- Ca3SeS2 (P-3m1, No. 164), Sb(Se) defect: ML-DD-RSH-CAM (remark: further charges may be stable) trap level E_t − E_v (0/+) 1.0 eV
- Zn15SnS16 (P3m1), H on S's site: ML-r2SCAN with HSE06 band edges (remark: further charges may be stable) trap level E_t − E_v (0/+) 0.9 eV
- AgP15 (P-1), Co on P's site: ML-HSE06 (remark: further charges may be stable) trap level E_t − E_v (0/+) 0.0 eV
- Ba3AlZn2P4N11 (P-1, No. 2), Ga(Al) defect: ML-HSE06 (remark: further charges may be stable) trap level E_t − E_v (0/+) 0.1 eV
- Mg8ZnCd7Se8S8 (P21, No. 4), vanadium on the magnesium site: ML-r2SCAN+rVV10 with HSE06 band edges (remark: further charges may be stable) trap level E_t − E_v (0/+) 2.0 eV
- LiTaO3 (R3c), Cl on O's site: ML-HSE06 (remark: further charges may be stable) trap level E_t − E_v (0/+) 5.0 eV
- Cu2ZnSiTe4 (I-42m, No. 121), Mn(Cu) defect: ML-r2SCAN+rVV10 with HSE06 band edges (remark: further charges may be stable) trap level E_t − E_v (0/+) 1.0 eV
- Sr2CrN3 (P-1), Si on N's site: ML-r2SCAN with HSE06 band edges (remark: further charges may be stable) trap level E_t − E_v (0/+) 0.5 eV
- LaB12H12 (C2/c), H vacancy: ML-DD-RSH-CAM (remark: further charges may be stable) trap level E_t − E_v (0/+) 0.8 eV
- LuVO4 (I41/a), Cl on O's site: ML-r2SCAN with HSE06 band edges (remark: further charges may be stable) trap level E_t − E_v (0/+) 2.7 eV
- silver indium disulfide (I-42d, No. 122), V(In) defect: ML-r2SCAN with HSE06 band edges (remark: further charges may be stable) trap level E_t − E_v (0/+) 0.5 eV
- Na5BaTaP4 (Cc), P vacancy: ML-r2SCAN+rVV10 with HSE06 band edges (remark: further charges may be stable) trap level E_t − E_v (0/+) 1.6 eV
- TaRuAs (F-43m, No. 216), S(As) defect: ML-HSE06 (remark: further charges may be stable) trap level E_t − E_v (0/+) 1.3 eV
- PdSe2O5 (C2/c, No. 15), Te(O) defect: ML-HSE06 (remark: further charges may be stable) trap level E_t − E_v (0/+) 0.9 eV
- Sr2TiOF6 (Cc), F vacancy: ML-DD-RSH-CAM (remark: further charges may be stable) trap level E_t − E_v (0/+) 6.0 eV
- Ca18OsO19 (R-3), O on Os's site: ML-DD-RSH-CAM (remark: further charges may be stable) trap level E_t − E_v (0/+) 1.5 eV
- CdSnAsP (I212121, No. 24), Sb(Sn) defect: ML-r2SCAN+rVV10 with HSE06 band edges (remark: further charges may be stable) trap level E_t − E_v (0/+) 0.7 eV
- AgCuCdSiS4 (I-4, No. 82), In(Cd) defect: ML-HSE06 (remark: further charges may be stable) trap level E_t − E_v (0/+) 1.8 eV
- ordered Cd0.25Zn0.75Se (P-4m2, No. 115), Se(Zn) defect: ML-r2SCAN+rVV10 with HSE06 band edges (remark: further charges may be stable) trap level E_t − E_v (0/+) 0.5 eV
- PbAsS (Pnna, No. 52), F(S) defect: ML-HSE06 (remark: further charges may be stable) trap level E_t − E_v (0/+) 1.2 eV
- AtTe2 (P63/mmc), Te on At's site: ML-DD-RSH-CAM (remark: further charges may be stable) trap level E_t − E_v (0/+) 0.3 eV
- Bi2Si3O9 (P63/m, No. 176), Te(Bi) defect: ML-r2SCAN with HSE06 band edges (remark: further charges may be stable) trap level E_t − E_v (0/+) 3.2 eV
- ordered InAs0.5P0.5 (P-4m2, No. 115), Mo(As) defect: ML-HSE06 (remark: further charges may be stable) trap level E_t − E_v (0/+) 0.4 eV